Output of a DFT surrogate:

* Si(111)/TaNi₂ interface: ML-r2SCAN γ_int -0.1 J/m2
* P63/mmc Ti2GaN(0001) on P-3m1 Ag2BaS2(0001): ML-r²SCAN+rVV10 with HSE06 band edges (remark: this method failed a lab check) n-type Schottky barrier 0.0 eV